Approximate values from a learned model for possibly hypothetical materials (not first-principles results)

When K2SiF6 (110) with a Mg (0001) overlayer is calculated with ML-r²SCAN+rVV10 (remark: this method failed a lab check), the W_sep is 0.19 J/m2.
When the Cl_O defect in Ga2KO4Ta in #187 (at the defect's most favorable μ limit) is calculated with ML-r²SCAN with HSE06 band edges (remark: further charges may be stable), the defect formation enthalpy with the Fermi energy at midgap is 2.56 eV.
We ran ML-r2SCAN meta-GGA on Ag2PtZn3 in #65 and found that its formation enthalpy is -0.24 eV per atom.
We ran ML-r2SCAN meta-GGA on Cr2InSr2 in #15 and found that its predicted band-gap energy is 0.00 eV.
We ran ML-r2SCAN meta-GGA on GeSn3Y5(11-20) surface in #193 and found that its E_vac − E_F is 3.99 eV.
We ran ML-r2SCAN meta-GGA on Mo3Ge on diamond (110) and found that its interfacial energy per unit area (γ_int) is 4.03 J/m2.
We ran ML-r2SCAN meta-GGA on SeY2(001) surface in #129 and found that its surface energy σ is 0.63 J/m2.
When InAs0.375P0.625/In0.8125Ga0.1875As0.75P0.25 on GaAs(001) is calculated with ML-HSE06 + SOC (remark: this method failed a lab check), the electron barrier from the first layer into the second layer is -0.11 eV.
We ran an ML model of the study of adsorption in HSE06+D4 (starting from r²SCAN's structures) on zinc silicon arsenide(110) surface in #122 and found that its energy of adsorption of hydrogen from D4-corrected HSE06 is -0.12 eV.
When a film of Ba3P14 (011) on LuOF (0001) (R-3m) is calculated with ML-r²SCAN+rVV10 with HSE06 band edges, the hole barrier from the film into the substrate is 2.47 eV.
When FNSSrZr in #59 is calculated with ML-r2SCAN meta-GGA, the static dielectric constant κ is 23.2.
We ran ML-r²SCAN+rVV10 on LiTl4F5 in P-1 and found that its average electron effective mass is 0.58 m₀.
When Bi–La–O–N glass (35.2 at.% Bi, 9.4 at.% La, 32.7 at.% O and 22.7 at.% N) is calculated with ML-r²SCAN+rVV10 (remark: a learned potential made the glass), the gravimetric density is 7.55 g/cc.
We ran ML-r²SCAN+rVV10 on Al (111) on anti-CdI2-structured Ta2C (01−11) (remark: this method failed a lab check) and found that its W_sep is 3.03 J/m2.
When the (110) surface of K2Li2TeSe in P4mm is calculated with ML-r²SCAN+rVV10, the surface energy σ is 0.41 J/m2.
We ran ML-r²SCAN+rVV10 on amorphous Si73Zr12Ca8Al7 oxynitride with 28% N (remark: a learned potential made the glass) and found that its gravimetric density is 2.99 g/cc.
When LiI (100) with a MgRh2O4 (110) overlayer is calculated with ML-r²SCAN+rVV10 (remark: this method failed a lab check), the W_sep is 1.35 J/m2.
We ran an ML model of the study of a defect (r²SCAN, against HSE06's band edges, with one trapped carrier's self-interaction removed) on the V_Ca defect in Al3CaP5Si in #4 (remark: further charges may be stable) and found that its E_form (mid-gap Fermi level, growth conditions favoring the defect) is 1.82 eV.
When Fm-3m NbN(100) on F-43m ZnSe(100), fit 2 is calculated with ML-r²SCAN+rVV10 with HSE06 band edges (remark: this method failed a lab check), the electron Schottky barrier is 0.51 eV.
We ran ML-r2SCAN meta-GGA on BaMo2O8Sr(001) surface in #119 and found that its surface energy σ is 0.39 J/m2.
When Al (111) on α-MoB-structured MoB (110) is calculated with ML-r²SCAN+rVV10 (remark: this method failed a lab check), the W_sep is 3.00 J/m2.
We ran ML-r2SCAN meta-GGA on AsCr2P in #59 and found that its K_0 is 99 GPa.
We ran ML-r2SCAN meta-GGA on Ag3BaSb2 in #63 and found that its G is 20.3 GPa.
When a Ta5B6 (010) contact on BaCu2S2 (001) is calculated with ML-r²SCAN+rVV10 with HSE06 band edges (remark: this method failed a lab check), the electron Schottky barrier is 1.28 eV.